Estimated by a model fitted to DFT

niobium (110)/HfRu (100) by ML-predicted r2SCAN+rVV10 → work of separation W_sep 5.18 J/m²
NbRh3 (111)/sodium (110) by ML-predicted r2SCAN+rVV10 → work of separation W_sep 1.61 J/m²
Sc5Ge3 (0001)/aluminum phosphide (111)B by ML-predicted r2SCAN+rVV10 (remark: this method failed a lab check: work of separation) → work of separation W_sep 2.44 J/m²
molybdenum diboride (10-14)/triiron silicide (100) by ML-predicted r2SCAN+rVV10 → work of separation W_sep 4.25 J/m²
P4/mbm YB4(100) on P-6m2 TaN(10-11) by ML-predicted r2SCAN+rVV10 → work of separation W_sep 3.68 J/m²
indium (101) on a zirconium monosilicide (210) substrate by ML-predicted r2SCAN+rVV10 (remark: this method has passed no lab check, and failed one on pairs that react) → work of separation W_sep 1.67 J/m²
palladium diarsenide (100)/LaRh (001) by ML-predicted r2SCAN+rVV10 → work of separation W_sep 2.36 J/m²
silver (111)/Ru7B3 (10-10) by ML-predicted r2SCAN+rVV10 → work of separation W_sep 2.76 J/m²
magnesium (0001) on a rhodium silicide (001) substrate by ML-predicted r2SCAN+rVV10 (remark: this method has passed no lab check, and failed one on pairs that react) → work of separation W_sep 2.15 J/m²
Pbcn V2C(010) on R-3m TlBiTe2(0001) by ML-predicted r2SCAN+rVV10 (remark: this method failed a lab check: work of separation) → work of separation W_sep 1.6 J/m²
Bi2OS2 (001)/barium orthotitanate (001) by ML-predicted r2SCAN+rVV10 → work of separation W_sep 0.55 J/m²
gallium arsenide (110)/tin(IV) fluoride (001) by ML-predicted r2SCAN+rVV10 → work of separation W_sep 0.22 J/m²